compound, symmetry, system, functional, result
VAl3B8(21-30) surface, P6/mmm, -, ML-r²SCAN, adsorption energy of OH by r2SCAN -1.90 eV
Mn2FeAl3(10-11) surface, P-3m1, -, ML-RPBE, adsorption energy of OH by RPBE -0.89 eV
KGdMoP4Pd2, P1, (100) surface, ML-RPBE, adsorption energy of S by RPBE -1.10 eV
MnPt6Au(001) surface, P4/mmm, -, ML-RPBE, adsorption energy of H by RPBE -0.26 eV
wurtzite-stannite Cu2ZnGeTe4(010) surface, -, -, an ML model of the study of adsorption in HSE06+D4 (starting from r2SCAN+rVV10's structures), adsorption energy of CO by HSE06+D4 -0.54 eV
SrNi2Sn(11-20) surface, P63/mmc, -, an ML model of the study of adsorption in HSE06+D4 (starting from r2SCAN's structures), adsorption energy of CO by HSE06+D4 -2.35 eV
BeSnAsP, Cc, (010) surface, ML-r²SCAN, adsorption energy of O by r2SCAN -0.15 eV
Hf4TiC4N(11-1) surface, C2/m, -, an ML model of the study of adsorption in HSE06+D4 (starting from r2SCAN's structures), adsorption energy of CO by HSE06+D4 -1.45 eV
Mg7Ag2In(01-14) surface, P3m1, -, ML-r²SCAN, adsorption energy of H by r2SCAN -0.29 eV
K2Pt3SnSe6(01-12) surface, P-3m1, -, an ML model of the study of adsorption in HSE06+D4 (starting from r2SCAN's structures), adsorption energy of N by HSE06+D4 1.83 eV
Ba24Sc4Cu5Pd8(-111) surface, P1, -, ML-RPBE, adsorption energy of Cl by RPBE -2.90 eV
Li3Ac3Se2S4(001) surface, P21/c, -, an ML model of the study of adsorption in HSE06 (starting from r2SCAN+rVV10's structures), adsorption energy of CO by HSE06 -0.26 eV
CaAuSi3(112) surface, I4mm, -, ML-r²SCAN, adsorption energy of OOH by r2SCAN 2.28 eV
CaAg2Sn2(103) surface, I4/mmm, -, ML-r²SCAN, adsorption energy of H by r2SCAN 0.05 eV
MgNiZn4, I4/mcm, (110) surface, ML-RPBE, adsorption energy of H by RPBE -0.12 eV
La5MgIr3(001) surface, Cm, -, ML-RPBE, adsorption energy of CO by RPBE -1.16 eV